Surrogate-model predictions

P63/mmc Tl(10-10) on R32 Ni3S2(01-12) / ML-r2SCAN+rVV10 / work of interfacial separation 1.67 J m⁻²
tetragonal NbP(101) deposited on rhombohedral Pt3Te4(0001) / ML-r2SCAN+rVV10 / work of interfacial separation 1.15 J m⁻²
CrB-type NiB(111) deposited on cubic NaBr(100) / ML-r2SCAN+rVV10 (remark: this method failed a lab check: work of separation) / work of interfacial separation 0.37 J m⁻²
rhombohedral SrCN2(01-12) deposited on cubic InSb(100) / ML-r2SCAN+rVV10 / work of interfacial separation 0.44 J m⁻²